Output of a DFT surrogate for materials that may not exist (not simulated directly):

ML-r2SCAN+rVV10 shifted to the HSE06 gap run on K3LaU2Se6 (C2/m) finished: birefringence (λ = 589 nm) = 0.58
ML-r2SCAN+rVV10 shifted to the HSE06 gap run on C9Ag5BrN2O2 (P-1) finished: birefringence (λ = 589 nm) = 0.82
ML-r2SCAN+U shifted to the HSE06 gap run on Cu2NiBiO6 (Pc) finished: birefringence (λ = 589 nm) = 0.89
ML-r2SCAN+rVV10 shifted to the HSE06 gap run on FrTaI6 (C2/c) finished: birefringence (λ = 589 nm) = 0.31
ML-r2SCAN+rVV10 shifted to the HSE06 gap run on Sr5Sb3As3F16 (P21) finished: birefringence (λ = 589 nm) = 0.42
ML-r2SCAN+rVV10 shifted to the HSE06 gap run on Ag2CdSiSe3Te (Cm) finished: birefringence (λ = 589 nm) = 0.193
ML-r2SCAN shifted to the HSE06 gap run on TiSnO4 (Pnc2) finished: birefringence (λ = 589 nm) = 0.140
ML-r2SCAN shifted to the HSE06 gap run on Ti2Cu9PtO16 (C2/m) finished: birefringence (λ = 589 nm) = 0.79
ML-r2SCAN+U shifted to the HSE06 gap run on Sr6YCr(BO3)6 (R-3) finished: birefringence (λ = 589 nm) = 0.0139
ML-r2SCAN shifted to the HSE06 gap run on KRbLu2P4S12 (R3) finished: birefringence (λ = 589 nm) = 0.133
ML-r2SCAN+rVV10 shifted to the HSE06 gap run on C12H14CdN4O7S (Cc) finished: birefringence (λ = 589 nm) = 0.33
ML-r2SCAN shifted to the HSE06 gap run on K3RbMg2I2O12 (C2/m) finished: birefringence (λ = 589 nm) = 0.030
ML-r2SCAN shifted to the HSE06 gap run on ordered Li2Se0.5S0.5 (P4/mmm) finished: birefringence (λ = 589 nm) = 0.0071
ML-r2SCAN shifted to the HSE06 gap run on SrCd(CO3)2 (R-3) finished: birefringence (λ = 589 nm) = 0.172
ML-r2SCAN+rVV10 shifted to the HSE06 gap run on C13H17NO4Se (Ama2) finished: birefringence (λ = 589 nm) = 0.186
ML-r2SCAN shifted to the HSE06 gap run on Na4PbS4 (Pnma) finished: birefringence (λ = 589 nm) = 0.075